Machine-learned estimates follow: all values approximate what the named method would give, and none is a calculation or measurement. Some random noise has been added.

The value we adopt for the surrogate r2SCAN meta-GGA dopant segregation energy of the Cu interstitial at the interface that Si(110) forms with Mg (remark: an idealized interface) is -1.1 eV.
Surrogate HSE06 hybrid DFT Eb (positive = bound) for neutral defects for the Cl_O-S_O complex in B1 magnesium oxide: about 0.4 eV.
Applied to Mo on In's site next to Sc on In's site in bixbyite In2O3 (Ia-3), surrogate HSE06 hybrid DFT gives the E_bind for neutral pair from neutral constituents (isolated defects minus complex) as 0.1 eV.
We consider Ag_i–Ta_Si in diamond cubic Si (Fd-3m), for which the surrogate HSE06 hybrid DFT E_bind (energy cost of separating the pair) for neutral defects is about 1.33 eV.
Note on the C_Si substitutional defect at the SiGe(110) face beneath a layer of Cu (fcc) (remark: an idealized interface): best-site segregation energy with surrogate r2SCAN meta-GGA is -0.95 eV.
Our surrogate r2SCAN meta-GGA estimate of the dopant segregation energy (positive if the dopant prefers the semiconductor interior to every interface site) for one Hf atom in an interstitial position at the boundary between SiGe(110) and a film of Ni2Si (remark: an idealized interface) is -2.4 eV.
Note on Vac_Sb-Ti_i in zinc-blende GaSb (F-43m, no. 216): binding energy (positive if they attract) (between neutral defects) with surrogate HSE06 hybrid DFT is about 1.92 eV.
As for aluminum on a lattice site adjacent to the sulfur interstitial (Al_Ge–S_i) in diamond-cubic Ge, the pairing energy (positive = bound) for neutral defects with surrogate HSE06 hybrid DFT comes out at 0.4 eV.
If you need the E$_b$ (neutral defects, isolated defects minus complex) for a ruthenium–lithium defect pair (Ru$_{\mathrm{B}}$–Li$_{\mathrm{i}}$) in zinc-blende boron monoarsenide, surrogate HSE06 hybrid DFT gives 0.6 eV.
[surrogate HSE06 hybrid DFT] The pairing energy (neutral defects, positive = bound) for zirconium at the silicon position adjacent to a manganese interstitial defect in zinc-blende SiGe (alloy in an ordered configuration) is 1.0 eV.
Note on the (Mn_i + Te_Si) complex in silicon-I: pair binding energy (neutral defects, positive if bound) with surrogate HSE06 hybrid DFT is 0.01 eV.
When diamond cubic Si (Fd-3m) containing a single vanadium interstitial attached to a monovacancy with one Bi substituted in its first shell is treated with surrogate HSE06 hybrid DFT, the interstitial trapping energy (energy before capture minus energy after, neutral charge states throughout) is 2.82 eV.
[surrogate r²SCAN+rVV10] The work of separation after relaxation for Nb(110) on BaO-terminated BaTiO3(001) (cubic perovskite type) with a sheet density of 7.4e14 H atoms per cm² between them (remark: this method failed a lab check: a work of adhesion's change between two substrates) is 0.8 J/m2.
For the Pt3Sn(111)/S-terminated Ti2SC(0001) (211 MAX type) interface after the addition of Cl at 11.3 atoms per nm² (remark: not checked against measurements), we find the surrogate r2SCAN meta-GGA relaxed work of adhesion to be 0.1 J/m2.
For the E<sub>b</sub> (neutral defects, positive = bound) of a Cu atom occupying a W lattice site complexed with a Zr atom occupying a W lattice site in 2H-WSe<sub>2</sub> (P6<sub>3</sub>/mmc, hexagonal), surrogate HSE06 hybrid DFT yields about 0.6 eV.
This section concerns a cluster of one Mg and two Se substituted next to a vacancy in α-Ge, whose full dissociation energy (cost of separating the cluster into a vacancy and individual dopants, all neutral) in surrogate HSE06 hybrid DFT is about 6.14 eV.
